crystal	space group	case	method	remark	result
Sr3SbSe4	I4/mmm, #139	-	ML-r2SCAN+rVV10	-	free-carrier plasma frequency 4.2 eV
ordered Sn0.25Ge0.75O2	Immm, #71	Cl incorporated on the O sublattice (Cl_O), at the allowed chemical potentials that minimize its formation energy	ML-r2SCAN with HSE06 band edges	further charges may be stable	defect formation energy with E_F halfway between the VBM and CBM 1.9 eV
GaAs0.25P0.75/Al0.3125Ga0.6875P on In0.8125Al0.1875P(001)	-	-	ML-HSE06+SOC	this method failed a lab check	conduction band offset E_c(Al0.3125Ga0.6875P) − E_c(GaAs0.25P0.75) -0.1 eV
Nb2Co3Sn	P63/mmc, #194	-	ML-r2SCAN meta-GGA	-	rigidity modulus 71 GPa